Surrogate-model predictions

Task: estimate the ML-r2SCAN+rVV10 result for a film of P4/mmm TiAl(001) on P6₃/mmc Dy(101̄0).
Answer: interfacial work of separation 2.9 J m⁻²

Q: What does ML-r2SCAN+rVV10 give for a film of Fm3̄m LaSe(100) on P4₁2₁2 SiO₂(001) (remark: this method failed a lab check: work of separation)?
A: The interfacial work of separation is 1.9 J m⁻².

Task: estimate the ML-r2SCAN+rVV10 result for a film of Fm3̄m NdSe(100) on F4̄3m TaRuSb(110) (remark: this method failed a lab check: work of separation).
Answer: interfacial work of separation 1.9 J m⁻²

Task: estimate the ML-r2SCAN+rVV10 result for a film of Pnnm Pd₂B(010) on P4/mmm PdHg(110).
Answer: interfacial work of separation 2.3 J m⁻²

Task: estimate the ML-r2SCAN+rVV10 result for Fm-3m Al(111) on Fm-3m LuS(100).
Answer: interfacial work of separation 1.3 J m⁻²

Q: What does ML-r2SCAN+rVV10 give for a film of P4₂/mnm ZnF₂(110) on Pbam Ca₂SnO₄(101)?
A: The interfacial work of separation is 1.2 J m⁻².

Task: estimate the ML-r2SCAN+rVV10 result for a film of Fd3̄m LiZn(110) on F4̄3m GaN(110) (remark: this method failed a lab check: work of separation).
Answer: interfacial work of separation 1.8 J m⁻²

Task: estimate the ML-r2SCAN+rVV10 result for a film of P4/mmm CuAu(110) on Cmcm Zr₃AlN(021).
Answer: interfacial work of separation 3.7 J m⁻²

Task: estimate the ML-r2SCAN+rVV10 result for a Sr(111)/rhombohedral trifluoride-structured AlF₃(112̄0) stack (remark: this method failed a lab check: a work of adhesion's change between two substrates).
Answer: interfacial work of separation 0.6 J m⁻²

Task: estimate the ML-r2SCAN+rVV10 result for R-3m NaScO2(0001) on Pmc21 AlGaN2(100) [wurtzite (11-20)].
Answer: interfacial work of separation 0.9 J m⁻²

Task: estimate the ML-r2SCAN+rVV10 result for a La(001)/Nb-terminated 211 MAX-structured Nb₂AlC(0001) stack (remark: this method has passed no lab check, and failed one on pairs that react).
Answer: interfacial work of separation 2.9 J m⁻²

Q: What does ML-r2SCAN+rVV10 give for an Ag(111)/Y-terminated aluminium diboride-structured YB₂(112̄1) stack (remark: this method has passed no lab check, and failed one on pairs that react)?
A: The interfacial work of separation is 1.6 J m⁻².

Q: What does ML-r2SCAN+rVV10 give for a film of Pnma MgB₄(101) on P6₃mc BeO(112̄0)?
A: The interfacial work of separation is 1.4 J m⁻².

Q: What does ML-r2SCAN+rVV10 give for a Sb(0001)/matlockite-structured LaOCl(001) stack (remark: this method failed a lab check: a work of adhesion's change between two substrates)?
A: The interfacial work of separation is 0.3 J m⁻².

Task: estimate the ML-r2SCAN+rVV10 result for a film of Fm3̄m Pt(100) on I4/mmm Gd₂BiO₂(101).
Answer: interfacial work of separation 2.7 J m⁻²

Q: What does ML-r2SCAN+rVV10 give for a film of Im3̄m W(111) on R3̄m Sr₂NI(101̄4) (remark: this method failed a lab check: work of separation)?
A: The interfacial work of separation is 1.8 J m⁻².